Estimates for ideal, clean interfaces

Mg(0001) on HfO2(110) (polar orthorhombic hafnia structure) | ML-estimated r2SCAN+rVV10 (remark: this method failed a lab check: a work of adhesion's change between two substrates) | ideal work of separation (W_sep) 1.2 J m⁻²
Os(0001) on SiC(110) (zinc blende structure) | ML-estimated r2SCAN+rVV10 (remark: this method failed its lab check) | ideal work of separation (W_sep) 4.1 J m⁻²
Fm-3m PbSe(111) on I41/a CaWO4(112) | ML-estimated r2SCAN+rVV10 | separation work 0.3 J m⁻²
trigonal SrGeTeO₆(0001)/orthorhombic ScAlN₂(100) [wurtzite (11-20)] | ML-estimated r2SCAN+rVV10 | separation work 1 J m⁻²
orthorhombic niobium monoboride (010)/cubic TbMg(110) | ML-estimated r2SCAN+rVV10 | separation work 3 J m⁻²
cubic sodium(100)/cubic praseodymium hexaboride (111) | ML-estimated r2SCAN+rVV10 | separation work 0.8 J m⁻²
hexagonal magnesium(10-10)/orthorhombic trinickel boride (001) | ML-estimated r2SCAN+rVV10 | separation work 3.7 J m⁻²
interface between AgMg(110) and molybdenum monocarbide (10−11) | ML-estimated r2SCAN+rVV10 (remark: this method has passed no lab check, and failed one on pairs that react) | ideal work of separation (W_sep) 2.5 J m⁻²
trigonal titanium ditelluride (0001)/orthorhombic silver sulfate (001) | ML-estimated r2SCAN+rVV10 (remark: this method failed a lab check: work of separation) | separation work 0.4 J m⁻²
trigonal MgO₂H₂(0001)/cubic K₂Pt(111) | ML-estimated r2SCAN+rVV10 | separation work 0.6 J m⁻²
Pm-3m ScAl3(111) on Pm-3m TaIr3(111) | ML-estimated r2SCAN+rVV10 | separation work 5 J m⁻²
cubic SrPd₂(110)/cubic beryllium telluride (100) | ML-estimated r2SCAN+rVV10 (remark: this method failed a lab check: work of separation) | separation work 1.7 J m⁻²
interface between vanadium(110) and quartz-structured germanium dioxide (0001) | ML-estimated r2SCAN+rVV10 (remark: this method failed a lab check: a work of adhesion's change between two substrates) | ideal work of separation (W_sep) 2.9 J m⁻²
hexagonal tungsten carbide (10-10)/cubic gallium arsenide (100) | ML-estimated r2SCAN+rVV10 (remark: this method failed a lab check: work of separation) | separation work 2.2 J m⁻²
cubic niobium(110)/cubic tantalum nitride (100) | ML-estimated r2SCAN+rVV10 | separation work 3.3 J m⁻²
orthorhombic TaNi₃(010)/monoclinic arsenic triselenide (010) | ML-estimated r2SCAN+rVV10 (remark: this method failed a lab check: work of separation) | separation work 2.6 J m⁻²
orthorhombic Hf₃AlN(001)/tetragonal titanium aluminide (110) | ML-estimated r2SCAN+rVV10 | separation work 3.3 J m⁻²
interface between beryllium(0001) and Nb-terminated Nb₂AlC(0001) | ML-estimated r2SCAN+rVV10 (remark: this method has passed no lab check, and failed one on pairs that react) | ideal work of separation (W_sep) 4.6 J m⁻²
cubic lithium fluoride (100)/tetragonal manganese(II) fluoride (100) | ML-estimated r2SCAN+rVV10 | separation work 0.4 J m⁻²
hexagonal YCu₅(0001)/hexagonal sodium phosphide (0001) | ML-estimated r2SCAN+rVV10 (remark: this method failed a lab check: work of separation) | separation work 1.4 J m⁻²
tetragonal CuAu(110)/rhombohedral chromia(0001) | ML-estimated r2SCAN+rVV10 (remark: this method failed a lab check: work of separation) | separation work 1.5 J m⁻²
Fm-3m Na2Te(110) on Ama2 Sr2SnS4(100) | ML-estimated r2SCAN+rVV10 | separation work 0.4 J m⁻²
orthorhombic BaAg₂(011)/hexagonal ThIr₅(0001) | ML-estimated r2SCAN+rVV10 | separation work 2.8 J m⁻²
interface between AgMg(110) and corundum-structured indium oxide (0001) | ML-estimated r2SCAN+rVV10 (remark: this method failed a lab check: a work of adhesion's change between two substrates) | ideal work of separation (W_sep) 2.4 J m⁻²